* AlCdAsSe (P-4m2), arsenic-on-selenium antisite defect, Δμ at the growth limit of lowest defect ΔHf: ML-r2SCAN+rVV10 with HSE06 band edges (remark: further charges may be stable) formation energy with the Fermi level at midgap 0.53 eV
* IrSbP (P21/c), oxygen at the phosphorus position, Δμ at the growth limit of lowest defect ΔHf: ML-r2SCAN with HSE06 band edges (remark: further charges may be stable) formation energy with the Fermi level at midgap 2.61 eV
* Ba3BO3As (P63/mmc), nitrogen at the oxygen position, Δμ at the growth limit of lowest defect ΔHf: ML-r2SCAN with HSE06 band edges (remark: further charges may be stable) formation energy with the Fermi level at midgap 0.79 eV
* ZnCa2As2 (Cmc21), native calcium interstitial, Δμ at the growth limit of lowest defect ΔHf: ML-r2SCAN+rVV10 with HSE06 band edges (remark: further charges may be stable) formation energy with the Fermi level at midgap 2.49 eV
* GaSr2SbO6 (I4/m), iron at the gallium position, Δμ at the growth limit of lowest defect ΔHf: ML-r2SCAN with HSE06 band edges (remark: further charges may be stable) formation energy with the Fermi level at midgap 0.00 eV
* AgAsSe (Pnma), silver vacancy, Δμ at the growth limit of lowest defect ΔHf: ML-r2SCAN with HSE06 band edges (remark: further charges may be stable) formation energy with the Fermi level at midgap 0.23 eV
* Ag2CdGeSe4 (Pmn21), Cd on Ag's site, in the growth that favours it most: ML-r2SCAN with HSE06 band edges (remark: further charges may be stable) formation energy with the Fermi level at midgap 0.15 eV
* olivine-type Mg2GeS4, carbon at the sulfur position: an ML model of the study of a defect (r2SCAN, against HSE06's band edges) (remark: further charges may be stable) defect formation enthalpy at mid-gap EF under the growth conditions most favourable to the defect 4.50 eV
* TlLa3O6 (Cmc21), Tl vacancy, in the growth that favours it most: ML-r2SCAN with HSE06 band edges (remark: further charges may be stable) formation energy with the Fermi level at midgap 2.44 eV
* Lu2W3O12 (lutetium tungstate) (R-3c), copper in an interstitial position: an ML model of the study of a defect (r2SCAN, against HSE06's band edges) (remark: further charges may be stable) defect formation enthalpy at mid-gap EF under the growth conditions most favourable to the defect 1.00 eV
* LuTlTe2 (R-3m), hydrogen in an interstitial position, Δμ at the growth limit of lowest defect ΔHf: ML-r2SCAN+rVV10 with HSE06 band edges (remark: further charges may be stable) formation energy with the Fermi level at midgap 1.13 eV
* Tl2Na3In4I9 (I4/mmm), interstitial H: an ML model of the study of a defect (r2SCAN+rVV10, against HSE06's band edges) (remark: further charges may be stable) defect formation enthalpy at mid-gap EF under the growth conditions most favourable to the defect 1.46 eV
* SnCd2SiSb4 (I-4), antimony vacancy, Δμ at the growth limit of lowest defect ΔHf: ML-r2SCAN+rVV10 with HSE06 band edges (remark: further charges may be stable) formation energy with the Fermi level at midgap 1.69 eV
* SnZnAsP (I212121), niobium at the phosphorus position, Δμ at the growth limit of lowest defect ΔHf: ML-r2SCAN+rVV10 with HSE06 band edges (remark: further charges may be stable) formation energy with the Fermi level at midgap 3.13 eV
* ordered BeTe0.25Se0.75 (P3m1), hydrogen in an interstitial position: an ML model of the study of a defect (r2SCAN+rVV10, against HSE06's band edges) (remark: further charges may be stable) defect formation enthalpy at mid-gap EF under the growth conditions most favourable to the defect 1.55 eV
* In2HgSiAs4 (I-42m), titanium at the silicon position: an ML model of the study of a defect (r2SCAN+rVV10, against HSE06's band edges) (remark: further charges may be stable) defect formation enthalpy at mid-gap EF under the growth conditions most favourable to the defect 1.19 eV
* Ni3Ta2S8 (Pbam), cobalt at the nickel position, Δμ at the growth limit of lowest defect ΔHf: ML-r2SCAN with HSE06 band edges (remark: further charges may be stable) formation energy with the Fermi level at midgap 0.38 eV
* In8Sr3BaS16 (P-42m), sulfur vacancy, Δμ at the growth limit of lowest defect ΔHf: ML-r2SCAN+rVV10 with HSE06 band edges (remark: further charges may be stable) formation energy with the Fermi level at midgap 0.44 eV
* GeSeS (Immm), sulfur vacancy, Δμ at the growth limit of lowest defect ΔHf: ML-r2SCAN with HSE06 band edges (remark: further charges may be stable) formation energy with the Fermi level at midgap 0.93 eV
* K4Y12Bi2RuN6O36 (R-3), interstitial N, in the growth that favours it most: ML-r2SCAN with HSE06 band edges (remark: further charges may be stable) formation energy with the Fermi level at midgap 3.53 eV
* Ru2Mg5Ca3O13 (Cm), magnesium-on-calcium antisite defect, Δμ at the growth limit of lowest defect ΔHf: ML-r2SCAN with HSE06 band edges (remark: further charges may be stable) formation energy with the Fermi level at midgap 0.32 eV
* Mg2Ca2GeSi (P4mm), titanium at the silicon position, Δμ at the growth limit of lowest defect ΔHf: ML-r2SCAN with HSE06 band edges (remark: further charges may be stable) formation energy with the Fermi level at midgap 2.12 eV
* ordered In0.125Ga0.875As (F-43m), praseodymium at the indium position, Δμ at the growth limit of lowest defect ΔHf: ML-r2SCAN with HSE06 band edges (remark: further charges may be stable) formation energy with the Fermi level at midgap 2.54 eV
* HfTe8Cl6 (P-1), fluorine at the chlorine position: an ML model of the study of a defect (r2SCAN+rVV10, against HSE06's band edges, with one trapped carrier's self-interaction removed) (remark: further charges may be stable) defect formation enthalpy at mid-gap EF under the growth conditions most favourable to the defect 0.54 eV